Machine-learning estimates, not calculations

formula; method; remark; result
Pt(110)/Mg(0001); estimated r2SCAN+rVV10; -; work of interfacial separation 4.3 J m⁻²
Ca₃Ti₂O₇(100)/K₂O(111); estimated r2SCAN+rVV10; -; work of interfacial separation 0.59 J m⁻²
NdTe(100)/Au(100); estimated r2SCAN+rVV10; -; work of interfacial separation 1.75 J m⁻²
TaB(101) covered by Ce(111); estimated r2SCAN+rVV10; this method has passed no lab check, and failed one on pairs that react; work of separation (WoS) 3.54 J m⁻²
P63/mmc Tm(0001) on Pnma ZrGe(001); estimated r2SCAN+rVV10; -; work of interfacial separation 2.79 J m⁻²
Ta₂C(0001)/Cu₃Au(100); estimated r2SCAN+rVV10; -; work of interfacial separation 4.74 J m⁻²
Sr₂SnS₄(100)/ZnTe(110); estimated r2SCAN+rVV10; -; work of interfacial separation 0.65 J m⁻²
tetragonal zirconia-structured ZrO₂(101) covered by Ga(010); estimated r2SCAN+rVV10; this method failed a lab check: a work of adhesion's change between two substrates; work of separation (WoS) 0.63 J m⁻²